Estimates, from a fitted model

ML-estimated Debye temperature θ_D [K]
SiW3 440
Ca3C4Ge4 370
Y0.3Sc0.7S3 330
YNi2Ga2C 360
rhombohedral IrPdO2 (R-3m) 330
CsSmS4 220
MgAs2S2Br4 160
Sr3ZnRuO6 380